Surrogate-model predictions

According to ML-predicted DFT-HSE06, chromium diffusing interstitially in tetragonal O2Zr in No. 137 (q=+2) has a migration barrier of 2.31 eV. At the ML-predicted DFT-HSE06 level, the P_Hf-C_i complex in m-HfO2 (remark: shallow levels aren't counted) shows an E(1-/1+) - E_VBM of 3.35 eV. According to surrogate DFT-HSE06, the F_C-Mg_Si complex in 4H-CSi (remark: shallow levels aren't counted) has an E(0/1+) - E_VBM of 1.83 eV.